Learned estimates of DFT results for known or invented materials (not simulated directly):

1. orthorhombic Pt<sub>3</sub>Ge<sub>2</sub> [#62]: ML-DFT-r2SCAN plasma frequency 3.81 eV
2. Ag<sub>3</sub>PS<sub>4</sub>(010)/orthorhombic BaTiO<sub>3</sub>(100): ML-r2SCAN+rVV10 with HSE06 band edges valence offset (film less substrate) 1.42 eV
3. monoclinic CaLaMnTaO<sub>6</sub> [#7], (010) slab: ML-DFT-r2SCAN ionization potential 4.61 eV
4. orthorhombic InB<sub>3</sub>N<sub>5</sub> [#19]: ML-DFT-HSE06 estimated band gap 1.85 eV
5. orthorhombic PrBO<sub>3</sub> [#62], calculated at 300 K: ML-DFT-r2SCAN isotopically pure lattice thermal conductivity 4.6 W/(m K)
6. trigonal GaSbS<sub>4</sub> [#152]: ML-r2SCANh static dielectric constant 8.0
7. cubic Y<sub>3</sub>Sb<sub>4</sub> [#220]: ML-r2SCAN, quasi-harmonic to first order mean linear thermal expansion at 300 K by r2SCAN 14.8 10⁻⁶/K
8. orthorhombic CsCuS [#63]: ML-r2SCAN+rVV10 mean electron effective mass 0.49 electron masses
9. ErSi on Ga2AsSb(110): ML-DFT-r2SCAN interface energy -0.04 J/m²
10. tetragonal Y<sub>4</sub>MnOS<sub>6</sub> [#114]: ML-r2SCAN and PBEsol+U static dielectric constant 24.7
11. MoS2Cl12 [Fdd2]: ML-r2SCAN+U+rVV10 mean electron effective mass 12.8 electron masses
12. SrF<sub>2</sub>(110)/Mg<sub>3</sub>Sb<sub>2</sub>(0001): ML-r2SCAN+rVV10 with HSE06 band edges valence offset (film less substrate) -6.84 eV
13. orthorhombic Ba<sub>10</sub>Y<sub>5</sub>Sc<sub>6</sub>Cr<sub>9</sub>O<sub>35</sub> [#47]: ML-r2SCAN+U (remark: without LO-TO splitting) highest zone-center phonon frequency 741 cm⁻¹
14. Ni(OH)Br [P-3m1], (0001) surface: ML-r2SCAN+rVV10 ionization potential 6.09 eV
15. tetragonal Ca<sub>2</sub>GeSiN<sub>4</sub> [#82], substitutional Li impurity at the Ca site: ML-r2SCAN with HSE06 band edges (remark: further charges may be stable) transition level above valence band (0/-1) 0.66 eV
16. trigonal HfZr<sub>2</sub>S<sub>6</sub> [#162], (10-11) slab: ML-r2SCAN+rVV10 ionization potential 6.47 eV
17. tetragonal ZrCoBN [#129], (111) slab: ML-RPBE adsorption energy of C by RPBE 2.21 eV
18. tetragonal CeSn<sub>3</sub>O<sub>8</sub> [#121]: ML-DFT-r2SCAN shear modulus 59 GPa
19. a-Sb<sub>47</sub>Ge<sub>18</sub>Te<sub>35</sub>: ML-r2SCAN+rVV10 (remark: a learned potential made the glass) Young's modulus 28.0 GPa
20. PtGe2 on GaN(0001): ML-DFT-r2SCAN interface energy 1.37 J/m²
21. tetragonal Si<sub>5</sub>SnGe<sub>5</sub> [#82]: ML-r2SCAN and r2SCAN+rVV10 static dielectric constant 14.6
22. PbTiO3/SrZr0.5Hf0.5O3 on Ba0.5Pb0.5TiO3(001): an ML model of a dielectric-dependent hybrid with spin–orbit coupling (remark: this method failed a lab check) hole barrier from the first layer into the second 1.55 eV
23. Im-3m Li(110) on P213 RuGe(110): ML-r2SCAN+rVV10 with HSE06 band edges (remark: this method failed a lab check) electron barrier 0.35 eV
24. Sr2Be3Y2SiO10 [P-1]: ML-DFT-HSE06 estimated band gap 6.54 eV